{"compound": "Au4Ag11Ga5", "space_group": "Pmmm, #47", "method": "ML-HSE06", "predicted E_gap with SO coupling [eV]": 0.01}
{"compound": "interface of GaSb with In0.125Ga0.875P, (001) orientation, at the in-plane lattice constant of GaAs0.25P0.75", "method": "ML-HSE06 + spin-orbit coupling", "predicted band gap Eg of GaSb [eV]": 0.345}
{"compound": "Hg5Pd3Na", "space_group": "Amm2, #38", "method": "ML-r²SCAN", "reflectivity at 650 nm [%]": 62.4}
{"compound": "arsenic anhydride", "space_group": "Pnma, #62", "method": "ML-r²SCAN", "frequency of the most intense IR-active phonon [1/cm]": 725}
{"compound": "Al12In2Cu27Si2Au", "space_group": "R-3m, #166", "method": "ML-r²SCAN", "absorptive part of the interband relative permittivity at 1 eV": 45.5}
{"compound": "NaBe4(BO3)3", "space_group": "P2/c", "method": "ML-r²SCAN", "elastic constant C13 [GPa]": 67}
{"compound": "Y5Ge2O12", "space_group": "C2/m, #12", "method": "ML-r²SCAN", "elastic constant C11 [GPa]": 280}
{"compound": "NaZnPO4H", "space_group": "P212121, #19", "method": "ML-r²SCAN", "frequency of the most intense IR-active phonon [1/cm]": 2732}
{"compound": "HgLaO", "space_group": "P4/nmm, #129", "method": "ML-r²SCAN", "Debye temperature (ΘD) [K]": 168}
{"compound": "Zn2V4Fr3P10O40", "space_group": "R-3m, #166", "method": "ML-r2SCAN+U", "μ_0M_s [T]": 0.024}
{"compound": "Mo6H14F8NiO2", "space_group": "P21/c", "method": "ML-r2SCAN+rVV10", "energy offset of the second conduction band from the first [eV]": 0.02}
{"compound": "HfSi2O6", "space_group": "P42/mnm", "method": "ML-r²SCAN", "vibrational Helmholtz free energy at 600 K [meV per atom]": 10}